Estimated by a model fitted to DFT

At the ML-r2SCAN level, interstitial He [+2] in 3C-SiC shows a migration barrier of 1.93 eV. According to surrogate r2SCAN, Si on O moving with a neighbouring V_O [0] in Al2O3 (corundum) has an activation energy for migration of 3.36 eV. At the ML-predicted HSE06 level, interstitial Cr beside a Nb_Hf substitution in monoclinic HfO2 (remark: shallow levels aren't counted) shows a location of ε(-1/-2) above the valence band edge of 5.21 eV. According to estimated HSE06, the F_O-Fe_i pair in monoclinic ZrO2 has a binding energy (positive if they attract) (between neutral defects) of 0.42 eV. At the surrogate HSE06 level, a nearest-neighbor pair of a Ni_i interstitial and a Cr interstitial in wurtzite AlN (space group P63mc) shows a Fermi-level-dependent binding energy at mid-gap of 0.57 eV. At the ML-estimated HSE06 level, Sb on Si's site next to interstitial Na in diamond cubic Si (remark: shallow levels aren't counted) shows a (+2/0) level measured from the valence band maximum of 0.98 eV. According to ML-estimated HSE06, Y on Hf's site next to interstitial Co in Hf0.5Zr0.5O2 in hafnia's polar orthorhombic form, with Hf and Zr in alternate (001) planes (remark: shallow levels aren't counted) has a charge transition level (-1/-2) below the conduction band minimum of 0.52 eV.